Rough figures, taken from calculations and perturbed at random.

If approximate r2SCAN+rVV10 with HSE06 band edges is used for a film of tetragonal Sr₃SiO₅(110) on hexagonal MoS₂(0001), the resulting valence offset (film less substrate) is 0.0 eV.
The approximate HSE06 with spin–orbit coupling number for the shift of the electron barrier of P_Si at the a-Ti₀.₅₀Si₀.₅₀/Si contact (sample 11, plane 2, site 1, neighbours: 1 Ti, 4 Si) is about -0.2 eV.
For interstitial oxygen at the interface of germanium grown on (001)-oriented silicon (impurity sheet density 1.69×10¹⁴ cm⁻²) (remark: a nearly equal site gives another shift), approximate r²SCAN gives the segregation energy (from the interior of Ge) as -1.64 eV.
If approximate HSE is used for a S-on-O substitution next to the H interstitial (S(O)–Hᵢ) in β-Ga₂O₃ (remark: S_O–H_i(+5) may not be converged; the host may rearrange around S_O–H_i(+5)), the resulting metastable transition level below conduction band (+5/+4) is 3.06 eV.
In this work, the partition energy (inside Si0.5Ge0.5 less inside Si) for Al in place of Ge or Si at the interface of Si0.5Ge0.5 on Si(110) (1.19×10¹⁴ per cm²) (remark: the alloy is an ordered stand-in) at the approximate r²SCAN level is -0.3 eV.
At the approximate r²SCAN level, the upper bound on the migration barrier (within the (0 1 0) plane) for La diffusing interstitially in ordered Hf₀.₅Zr₀.₅O₂ (Pc, No. 7, ordered ferroelectric, 3+ charge state) (remark: r2SCAN's barrier changed by -0.43 eV from the smaller supercell to the larger, so it may not be converged in the cell's size; In r2SCAN a form with the displaced host atom further from the guest, or the host further rearranged, lies up to 0.4 eV below the lowest compact form; The r2SCAN search in 96 sites also met a path whose top is at only about 2.9 eV; The lowest form's or the saddle's largest moves, in the smaller cell and then in HSE06, add up to over 0.8 Å, so HSE06's value is less sure) is 3.45 eV.
The table lists the approximate HSE migration barrier (along [0 0 1]) for vanadium migration by the interstitial mechanism in Si2N2O (Cmc21, orthorhombic, charge +2, unpaired electrons: 3) as 0.55 eV.
